Estimated by a model fitted to DFT

estimated r²SCAN+rVV10 gives Fd-3m LaRu2(110) on Cc Cu2SnS3(010) (remark: this method failed a lab check: work of separation) a work of separation of 2.61 J/m².
estimated r²SCAN+rVV10 predicts that a film of orthorhombic BaPd (010) on tetragonal CoPt (101) has a work of separation of 1.96 J/m².
estimated r²SCAN+rVV10 predicts that a film of cubic ZrIr₃ (110) on rhombohedral KHoS₂ (10-14) (remark: this method failed a lab check: work of separation) has a work of separation of 1.97 J/m².
estimated r²SCAN+rVV10 gives a film of orthorhombic SrNbO₃ (100) on TiSi₂ (111) [Fddd] a work of separation of 2.02 J/m².